- InP/In$_{0.5625}$Al$_{0.4375}$As$_{0.25}$P$_{0.75}$, (001) orientation, at the in-plane lattice constant of InAs: ML-HSE06 + SOC (remark: this method failed a lab check) electron barrier from the first layer into the second 0.39 eV
- Si0.375Ge0.625/AlP on AlAs(001): ML-HSE06 + SOC (remark: this method failed a lab check) electron barrier from the first layer into the second -0.30 eV
- ZnTe/ZnSe0.3125Te0.6875 on InP(001): ML-HSE06 + SOC (remark: this method failed a lab check) electron barrier from the first layer into the second -0.42 eV
- In0.1875Ga0.8125As0.1875P0.8125/In0.25Al0.6875Ga0.0625As0.375P0.625 on GaAs(110): ML-HSE06 + SOC (remark: this method failed a lab check) electron barrier from the first layer into the second -0.07 eV
- MgTe$_{0.6875}$S$_{0.3125}$/Mg$_{0.3125}$Zn$_{0.6875}$Te, (001) orientation, at the in-plane lattice constant of GaAs: ML-HSE06 + SOC (remark: this method failed a lab check) electron barrier from the first layer into the second 0.19 eV
- Ga$_{0.625}$In$_{0.375}$As/Ga$_{0.375}$In$_{0.625}$P, (001) orientation, at the in-plane lattice constant of InP: ML-HSE06 + SOC (remark: this method failed a lab check) electron barrier from the first layer into the second 0.41 eV
- GaSb$_{0.125}$As$_{0.875}$/Al$_{0.25}$In$_{0.75}$P, (001) orientation, at the in-plane lattice constant of InP: ML-HSE06 + SOC (remark: this method failed a lab check) electron barrier from the first layer into the second 0.45 eV
- InP/Ga$_{0.5}$In$_{0.5}$P, (110) orientation, at the in-plane lattice constant of Ge: ML-HSE06 + SOC (remark: this method failed a lab check) electron barrier from the first layer into the second 0.31 eV
- GaSb/In$_{0.1875}$Al$_{0.3125}$Ga$_{0.5}$As, (001) orientation, at the in-plane lattice constant of GaSb: ML-HSE06 + SOC (remark: this method failed a lab check) electron barrier from the first layer into the second -0.46 eV
- InAs$_{0.125}$P$_{0.5625}$Sb$_{0.3125}$/InAs$_{0.25}$P$_{0.4375}$Sb$_{0.3125}$, (110) orientation, at the in-plane lattice constant of GaSb: ML-HSE06 + SOC (remark: this method failed a lab check) electron barrier from the first layer into the second -0.04 eV
- GaP$_{0.0625}$As$_{0.9375}$/Ga$_{0.8125}$Al$_{0.1875}$As, (001) orientation, at the in-plane lattice constant of ZnSe: ML-HSE06 + SOC (remark: this method failed a lab check) electron barrier from the first layer into the second 0.10 eV
- Cd$_{0.75}$Zn$_{0.25}$Se/Al$_{0.6875}$In$_{0.3125}$As, (001) orientation, at the in-plane lattice constant of In$_{0.875}$Al$_{0.125}$As: ML-HSE06 + SOC (remark: this method failed a lab check) electron barrier from the first layer into the second 0.64 eV